According to ML-DFT-r2SCAN, B2Ir7Sc3 [Cmmm, orthorhombic] has an E_form of -0.82 eV/atom.
At the ML-r2SCAN+D3 level, amorphous Ga0.07Ge0.46Se0.39S0.08 (remark: a learned potential made the glass) shows an estimated E_gap (excl. tail states) of 1.44 eV.
According to ML-DFT-r2SCAN, the (111) face of Ag3Au2Ca [C2/m, monoclinic] has a surface energy σ of 0.84 J/m^2.
According to an ML model of the study of a defect (r2SCAN, against HSE06's band edges, with one trapped carrier's self-interaction removed), I on Te's site in KAsBeTiSe3Te [Ama2] (remark: further charges may be stable) has a formation energy of the defect with the Fermi level at mid-gap, under growth conditions that favour it of 0.92 eV.
According to an ML model of a dielectric-dependent hybrid+SOC, NaTa0.25Sb0.75O3/LaAl0.5Ga0.5O3 on KTaO3(001) (remark: this method failed a lab check) has a valence band offset Ev(NaTa0.25Sb0.75O3) − Ev(LaAl0.5Ga0.5O3) of -0.59 eV.
According to ML-DFT-r2SCAN, amorphous silicon yttrium aluminum oxynitride (Y/(Si+Y+Al) = 0.15, Al/(Si+Y+Al) = 0.04, N/(N+O) = 0.2) (remark: a learned potential made the glass) has an energy of formation of -2.61 eV/atom.
According to ML-r2SCAN+rVV10, amorphous Si64B20Nb16 oxide (remark: a learned potential made the glass) has a tensile modulus of 51.1 GPa.
According to ML-DFT-r2SCAN, the (110) face of CHoSc [Imma, orthorhombic] has a workfunction of 3.02 eV.
According to ML-HSE06+SOC, the Al0.5Ga0.5As0.3125P0.6875/InAlP (In fraction 0.1875) heterojunction, strained to GaAs (001) (remark: this method failed a lab check) has a valence band offset Ev(Al0.5Ga0.5As0.3125P0.6875) − Ev(In0.1875Al0.8125P) of 0.37 eV.
According to ML-r2SCAN+rVV10, MoS4Zn [I-4, tetragonal] has a static k value of 8.8.
According to ML-HSE06+SOC, the AlGaSb (Al fraction 0.9375)/InGaSb (In fraction 0.25) heterojunction, strained to InP (110) (remark: this method failed a lab check) has a valence band offset Ev(Al0.9375Ga0.0625Sb) − Ev(In0.25Ga0.75Sb) of -0.50 eV.
According to ML-r2SCAN+U, Mn4O10Sn2Zn [Cmcm, orthorhombic] (at a temperature of 300 K) has a lattice thermal conductivity without isotope scattering of 4.3 W m⁻¹ K⁻¹.
At the ML-HSE06+SOC level, GaP/GaAs0.5P0.5 on GaAs0.375P0.625(110) (remark: this method failed a lab check) shows a valence band offset Ev(GaP) − Ev(GaAs0.5P0.5) of -0.26 eV.
According to ML-DFT-r2SCAN, amorphous silicon aluminum oxynitride (Al/(Si+Al) = 0.46, N/(N+O) = 0.47) (remark: a learned potential made the glass) has a static dielectric constant of 8.0.
According to ML-r2SCAN+rVV10, O2Sb3Sr6 [P-3, trigonal] has an ωp of 1.51 eV.
According to ML-DFT-HSE06, AuOSSb [P21, monoclinic] has an estimated band-gap energy of 2.60 eV.